{"compound": "Y2Ba4NaB8O18ClBr2", "space_group": "P4_2nm, #102", "method": "ML-r2SCAN meta-GGA", "high-frequency relative permittivity": 2.97}
{"compound": "Ti4Cu3K5O12", "space_group": "C2/m, #12", "method": "ML-r2SCANh", "high-frequency relative permittivity": 4.11}
{"compound": "Sn2UPbS6", "space_group": "R3, #146", "method": "ML-r2SCAN and r2SCAN+rVV10", "high-frequency relative permittivity": 10.7}
{"compound": "Hg2Si3O8", "space_group": "P2_1/c, #14", "method": "ML-r2SCAN0", "high-frequency relative permittivity": 2.87}
{"compound": "CoMnP2O8", "space_group": "P1, #1", "method": "ML-r2SCAN+U and HSE06", "high-frequency relative permittivity": 3.87}
{"compound": "β-Gd2B4O9", "method": "ML-r2SCAN and HSE06", "high-frequency relative permittivity": 3.27}
{"compound": "La2TiS5", "space_group": "Pnma", "method": "ML-r2SCAN meta-GGA", "high-frequency relative permittivity": 9.1}
{"compound": "K3Ag5F16", "space_group": "P422", "method": "ML-r2SCAN meta-GGA", "high-frequency dielectric constant ε_∞ (r2SCAN)": 3.41}